Formula; Space group; System; Theory; Result
Ga2RuO5; P-1; (001) surface, from the bulk band edges; ML-r2SCAN; E_vac − E_VBM 5.79 eV
Rb2Se3Zr; #36; -; ML-r2SCAN; shear modulus 7.5 GPa